Properties predicted by machine learning for real and hypothetical materials (not calculations):

C12H8AgN3O5 (space group P-1) was studied in ML-r2SCAN+rVV10, where its predicted bandgap equals 2.06 eV.

Ti4V2NiPd (space group Pmmm) was studied in ML-DFT (r2SCAN), where its G-modulus equals 56 GPa.

K7O2BrCl2 (space group I4/mmm) was studied in ML-r2SCAN+rVV10, where its effective mass of electrons equals 0.47 m_0.

Within ML-DFT (r2SCAN), Cu4PdSi2S7 (space group P1) is found to have an effective mass of electrons of 2.62 m_0.

amorphous Ge19Si12As16Se32S21 was studied in ML-r2SCAN+D3 (remark: a learned potential made the glass), where its predicted band gap Eg excluding band-tail states equals 1.81 eV.

pseudobrookite-type ferrous dititanate was studied in ML-r2SCAN+U, with HSE06's ε∞, where its static dielectric constant κ equals 22.9.

Within ML-RPBE, the (111) surface of Li2AgSn (space group F-43m) is found to have an adsorption energy of atomic oxygen at the GGA-RPBE level of -0.31 eV.

Zr4BeMg3N2 (space group R3m) was studied in ML-DFT (r2SCAN), where its electron-phonon resistivity at 300 K equals 36.1 micro-ohm cm.

Within an ML model of the study of a defect (r2SCAN+rVV10, against HSE06's band edges), a H interstitial defect (H_{i}) in Cd3B7N7Te3 (space group P-3) (remark: further charges may be stable) is found to have a defect formation energy at mid-gap under the most favorable growth conditions of 1.45 eV.

Within ML-DFT (r2SCAN), Ti2Ta3B6 (space group Amm2) is found to have a plasma frequency of 4.33 eV.

Within ML-r2SCAN+rVV10, O26H20N6 (space group P-1) is found to have a hole effective mass mp* of 33 m_0.

C14H10O5 (space group P-1) was studied in ML-r2SCAN+rVV10, where its bulk modulus equals 15.2 GPa.

Within ML-r2SCAN+U, Cs2Mg2Mn5P2O16 (space group C2/c) is found to have a formation enthalpy of -2.41 eV/atom.

Within ML-r2SCAN+rVV10, the (101) surface of Pb5Bi4 (space group C2/m) is found to have a surface energy of 0.43 J/m^2.

ruthenium(IV) bromide (space group Pbca) was studied in ML-r2SCAN+rVV10, where its effective mass of electrons equals 9.4 m_0.

Within ML-DFT (r2SCAN), RbNa2BO3 (space group Pmmn) (at T = 300 K) is found to have a κ_lat without phonon-isotope scattering of 2.25 W m-1 K-1.